ML-r2SCAN+rVV10 with HSE06 band edges gives R-3c IrF3 (01-12) on Imm2 SrSi6N8 (010) an Ev(IrF3) - Ev(SrSi6N8) of 0.57 eV. ML-r2SCAN+rVV10 with HSE06 band edges predicts that R-3m CdCl2 (0001) on Pnma GeS (100) has an Ev(CdCl2) - Ev(GeS) of -3.70 eV. ML-r2SCAN+rVV10 with HSE06 band edges gives Pnma SrCaGe (001) on F-43m GaSb (110) an Ev(SrCaGe) - Ev(GaSb) of -0.07 eV. ML-r2SCAN+rVV10 with HSE06 band edges gives P-4m2 HgCdTe2(001) [zincblende (100)] on I4/mmm Sr4P2O(110) an Ev(HgCdTe2) - Ev(Sr4P2O) of -0.37 eV.